* V2SbPO8 (C2, no. 5), (110)-oriented surface: ML-r²SCAN E_surf 0.42 J/m^2
* fluorite CaF2 (111) with an orthorhombic Ag2GeS3 (010) overlayer: ML-r²SCAN+rVV10 (remark: this method failed a lab check) ideal work of separation 0.39 J/m^2
* Tb2Y4Mn9Fe12Au3 (P-3, no. 147): ML-r²SCAN formation energy per atom -0.11 eV atom⁻¹
* RbCuNpS3 (Cmcm, no. 63): ML-r²SCAN formation energy per atom -1.54 eV atom⁻¹
* Pt (Fm-3m), (111) surface: ML-RPBE E_surf 1.28 J/m^2
* Ti2PSe2 (R-3m, no. 166): ML-r²SCAN+rVV10 plasma frequency 3.35 eV
* AlMnP (Pnma), neutral Al vacancy, Al-rich: ML-r²SCAN formation energy 0.92 eV
* As4Se3 (R-3m, no. 166): ML-rev-vdW-DF2 estimated band-gap energy 0.00 eV
* CsAgIn2Te4 (C2/c, no. 15), temperature: 300: ML-r²SCAN+rVV10 direction-averaged phonon thermal conductivity of the isotopically pure crystal at 300 K from the Boltzmann transport equation with r2SCAN 0.317 W/mK
* Cd3Cu6Hg2Ge7Te3S17 (Cm, no. 8), copper vacancy diffusion, ion charge: 2, path: the easiest: ML-HSE06 on a learned potential's paths migration energy barrier 0.90 eV
* Ge/GaAsP (P content 37.5%) heterojunction (substrate: Ge(001)): ML-HSE06 with spin–orbit coupling (remark: this method failed a lab check) ΔEc (GaAs0.625P0.375 relative to Ge) 0.15 eV
* Na2SiO3 (P212121, no. 19), sodium self-interstitial (Na_i): ML-HSE06 (remark: further charges may be stable) (+/0) CTL above the VBM 5.69 eV
* MgTeO4 (P21/c, no. 14), neutral vacancy on the magnesium sublattice (V_Mg), magnesium chemical potential at its upper limit: ML-r²SCAN formation energy 10.41 eV
* a-IGTO (In:Sn:Ga = 46:30:24): ML-r²SCAN (remark: a learned potential made the glass) static dielectric constant ε0 14.8
* amorphous lanthanum aluminum silicon oxide (Al/(La+Al+Si) = 0.24, Si/(La+Al+Si) = 0.09): ML-HSE06 (remark: a learned potential made the glass) estimated band gap including tail states 5.11 eV
* As2TeSeS (P21/m, no. 11): ML-r²SCAN G 10.3 GPa